These calculated values have been blurred a little, so none is exact

We ran approximate HSE on Si on Al's site next to Zr on Al's site in wurtzite AlN (P63mc) and found that its (2+/+) thermodynamic transition level above the valence band edge is 3.81 eV. We ran approximate HSE on a Ga dopant on a Mg site paired with a vacant Mg site in magnesium monoxide and found that its (+/0) thermodynamic transition level above the valence band edge is 0.32 eV. When F on O's site next to Si on Hf's site in HfSiO4 (I41/amd) is calculated with approximate HSE (remark: F_O–Si_Hf(-5) can rearrange into a lower defect; some electrons of F_O–Si_Hf(-5) may be the host's own; F_O–Si_Hf(-5) may not be converged), the (-/5-) thermodynamic transition level above the valence band edge is 6.57 eV. When a S dopant on an As site paired with a vacant As site in gallium monoarsenide is calculated with approximate HSE (remark: the host may rearrange around S_As–v_As(0); S_As–v_As(-1) can rearrange into a lower defect; the host may rearrange around S_As–v_As(-1); S_As–v_As can rearrange into a lower defect), the acceptor ionization energy (0/-) is 1.67 eV. We ran approximate HSE on interstitial F next to interstitial F in CaF2 (Fm-3m) and found that its (-/2-) thermodynamic transition level above the valence band edge is 2.26 eV. We ran approximate HSE on a N dopant on a S site in 2H-moly disulfide (P63/mmc) and found that its acceptor ionization energy (0/-) is 0.52 eV. We ran approximate HSE on an Y dopant on a Zr site paired with an Y dopant on a Zr site in hafnium zirconate (Pc) (ordered alloy) (remark: the host may rearrange around Y_Zr–Y_Zr(+1)) and found that its (+/0) thermodynamic transition level above the valence band edge is 0.32 eV. We ran approximate HSE on a N dopant on an O site paired with an Y dopant on a Ge site in alpha-quartz germanium(IV) oxide (remark: N_O–Y_Ge can rearrange into a lower defect; the host may rearrange around N_O–Y_Ge(+1)) and found that its (+/0) thermodynamic transition level above the valence band edge is 2.77 eV. When B on Si's site next to Mg on Si's site in β-Si3N4 (P63/m) is calculated with approximate HSE (remark: the host may rearrange around B_Si–Mg_Si(+1)), the (+/0) thermodynamic transition level above the valence band edge is 0.03 eV. When Ge on Al's site in α-Al2O3 (R-3c) is calculated with approximate HSE (remark: some electrons of Ge_Al(-3) may be the host's own), the (-/3-) thermodynamic transition level above the valence band edge is 7.7 eV. When a N dopant on an O site paired with a Si dopant on an In site in bixbyite diindium trioxide (Ia-3) is calculated with approximate HSE (remark: the host may rearrange around N_O–Si_In(+2)), the (3+/2+) thermodynamic transition level above the valence band edge is 1.44 eV. We ran approximate HSE on a B dopant on a Si site paired with a C dopant on a N site in sinoite (disilicon dinitride oxide) (remark: B_Si–C_N can rearrange into a lower defect) and found that its (-/2-) thermodynamic transition level above the valence band edge is 3.58 eV. We ran approximate HSE on P on C's site next to a vacancy of Si in 4H-SiC (P63mc) (remark: P_C–v_Si(0) can rearrange into a lower defect; P_C–v_Si(-1) can rearrange into a lower defect; P_C–v_Si can rearrange into a lower defect) and found that its acceptor ionization energy (0/-) is 1.81 eV. When a Fe dopant on a Ga site paired with a vacant N site in gallium mononitride is calculated with approximate HSE, the acceptor ionization energy (0/-) is 2.62 eV.